{"formula": "BBrO₃Pb₂", "sg": "No. 150", "case": "F atom occupying an O lattice site", "xc": "ML-hybrid DFT (HSE06)", "remark": "further charges may be stable", "(+/0) level relative to the valence band maximum [eV]": 3.58}
{"formula": "Sr2PO3N", "sg": "Pnma", "case": "C on N's site", "xc": "ML-hybrid DFT (HSE06)", "remark": "further charges may be stable", "(+/0) level relative to the valence band maximum [eV]": 1.40}
{"formula": "C₄H₈AgFN₈", "sg": "No. 2", "case": "F-site vacancy", "xc": "ML-hybrid DFT (HSE06)", "remark": "further charges may be stable", "(+/0) level relative to the valence band maximum [eV]": 1.97}
{"formula": "InO₄Sb", "sg": "No. 14", "case": "Mg atom occupying an In lattice site", "xc": "ML-DD-RSH-CAM", "remark": "further charges may be stable", "(+/0) level relative to the valence band maximum [eV]": 0.88}
{"formula": "AgSe₂Y", "sg": "No. 19", "case": "F atom occupying a Se lattice site", "xc": "ML-hybrid DFT (HSE06)", "remark": "further charges may be stable", "(+/0) level relative to the valence band maximum [eV]": 1.84}
{"formula": "BaO₉TeW₂", "sg": "No. 4", "case": "La atom occupying a Ba lattice site", "xc": "ML-DD-RSH-CAM", "remark": "further charges may be stable", "(+/0) level relative to the valence band maximum [eV]": 4.48}
{"formula": "S₄SnTe", "sg": "No. 2", "case": "F atom occupying a S lattice site", "xc": "ML-r2SCAN with HSE06 band edges", "remark": "further charges may be stable", "(+/0) level relative to the valence band maximum [eV]": 1.08}
{"formula": "Mo₂NaO₈Tm", "sg": "No. 126", "case": "O-site vacancy", "xc": "ML-DD-RSH-CAM", "remark": "further charges may be stable; 4f levels left out", "(+/0) level relative to the valence band maximum [eV]": 5.24}
{"formula": "LaSb", "sg": "No. 186", "case": "Sb-site vacancy", "xc": "ML-hybrid DFT (HSE06)", "remark": "further charges may be stable", "(+/0) level relative to the valence band maximum [eV]": 0.51}
{"formula": "β-Ba₂O₄Ti", "case": "F atom occupying an O lattice site", "xc": "ML-hybrid DFT (HSE06)", "remark": "further charges may be stable", "(+/0) level relative to the valence band maximum [eV]": 4.58}
{"formula": "CePu4ThO12", "sg": "P-6m2", "case": "S on O's site", "xc": "ML-hybrid DFT (HSE06)", "remark": "further charges may be stable", "(+/0) level relative to the valence band maximum [eV]": 0.86}
{"formula": "CdO₆Sr₂W", "sg": "No. 12", "case": "O-site vacancy", "xc": "ML-DD-RSH-CAM", "remark": "further charges may be stable", "(+/0) level relative to the valence band maximum [eV]": 4.25}
{"formula": "Ba2WO4(O2)", "sg": "P21/c", "case": "interstitial H", "xc": "ML-r2SCAN with HSE06 band edges", "remark": "further charges may be stable", "(+/0) level relative to the valence band maximum [eV]": 2.95}
{"formula": "Sr4RhTaO8", "sg": "Cmmm", "case": "La on Sr's site", "xc": "ML-r2SCAN with HSE06 band edges", "remark": "further charges may be stable", "(+/0) level relative to the valence band maximum [eV]": 2.91}
{"formula": "Mg₃O₅Ta", "sg": "No. 143", "case": "O-site vacancy", "xc": "ML-r2SCAN with HSE06 band edges", "remark": "further charges may be stable", "(+/0) level relative to the valence band maximum [eV]": 0.67}
{"formula": "ordered In₀.₅Al₀.₅P", "sg": "No. 122", "case": "P on the In site", "xc": "ML-hybrid DFT (HSE06)", "remark": "further charges may be stable", "(+/0) level relative to the valence band maximum [eV]": 1.32}
{"formula": "ordered InAs₀.₂₅P₀.₇₅", "sg": "No. 121", "case": "P-site vacancy", "xc": "ML-DD-RSH-CAM", "remark": "further charges may be stable", "(+/0) level relative to the valence band maximum [eV]": 0.99}
{"formula": "AgIn₅Se₈", "sg": "No. 111", "case": "F atom occupying a Se lattice site", "xc": "ML-r2SCAN+rVV10 with HSE06 band edges", "remark": "further charges may be stable", "(+/0) level relative to the valence band maximum [eV]": 1.12}
{"formula": "Ca₂GeMg₂Sn", "sg": "No. 99", "case": "Sn-site vacancy", "xc": "ML-hybrid DFT (HSE06)", "remark": "further charges may be stable", "(+/0) level relative to the valence band maximum [eV]": 0.31}
{"formula": "Mg2Zn2Si3TeAs6", "sg": "R3", "case": "Si on Mg's site", "xc": "ML-r2SCAN with HSE06 band edges", "remark": "further charges may be stable", "(+/0) level relative to the valence band maximum [eV]": 1.20}
{"formula": "Hg₂Se₃Sr", "sg": "No. 44", "case": "Hg on the Se site", "xc": "ML-r2SCAN+rVV10 with HSE06 band edges", "remark": "further charges may be stable", "(+/0) level relative to the valence band maximum [eV]": 0.97}
{"formula": "BaF2", "sg": "Fm-3m", "case": "Hf on Ba's site", "xc": "ML-r2SCAN with HSE06 band edges", "remark": "further charges may be stable", "(+/0) level relative to the valence band maximum [eV]": 7.19}
{"formula": "FLuO", "sg": "No. 166", "case": "Lu-site vacancy", "xc": "ML-r2SCAN with HSE06 band edges", "remark": "further charges may be stable", "(+/0) level relative to the valence band maximum [eV]": 1.50}
{"formula": "O₁₁P₂W₂", "sg": "No. 62", "case": "F atom occupying an O lattice site", "xc": "ML-r2SCAN with HSE06 band edges", "remark": "further charges may be stable", "(+/0) level relative to the valence band maximum [eV]": 3.16}
{"formula": "MgGe2O5", "sg": "Cmcm", "case": "Ge vacancy", "xc": "ML-hybrid DFT (HSE06)", "remark": "further charges may be stable", "(+/0) level relative to the valence band maximum [eV]": 1.44}
{"formula": "GaInO₄Zn", "sg": "No. 63", "case": "Mn atom occupying an O lattice site", "xc": "ML-r2SCAN with HSE06 band edges", "remark": "further charges may be stable", "(+/0) level relative to the valence band maximum [eV]": 2.17}
{"formula": "SnGeO3", "sg": "I4/m", "case": "interstitial Sn", "xc": "ML-hybrid DFT (HSE06)", "remark": "further charges may be stable", "(+/0) level relative to the valence band maximum [eV]": 1.84}
{"formula": "LiNbO₃", "sg": "No. 161", "case": "O-site vacancy", "xc": "ML-r2SCAN with HSE06 band edges", "remark": "further charges may be stable", "(+/0) level relative to the valence band maximum [eV]": 4.43}
{"formula": "CaGeO₃", "sg": "No. 62", "case": "La atom occupying a Ca lattice site", "xc": "ML-r2SCAN with HSE06 band edges", "remark": "further charges may be stable", "(+/0) level relative to the valence band maximum [eV]": 3.89}
{"formula": "C₉H₆CrO₃", "sg": "No. 11", "case": "Ni atom occupying an O lattice site", "xc": "ML-hybrid DFT (HSE06)", "remark": "further charges may be stable", "(+/0) level relative to the valence band maximum [eV]": 0.68}
{"formula": "ordered Cd₀.₅Hg₀.₅S", "sg": "No. 156", "case": "Al atom occupying a Cd lattice site", "xc": "ML-hybrid DFT (HSE06)", "remark": "further charges may be stable", "(+/0) level relative to the valence band maximum [eV]": 1.15}
{"formula": "PbSe", "sg": "Fm-3m", "case": "F on Se's site", "xc": "ML-hybrid DFT (HSE06)", "remark": "further charges may be stable", "(+/0) level relative to the valence band maximum [eV]": 0.70}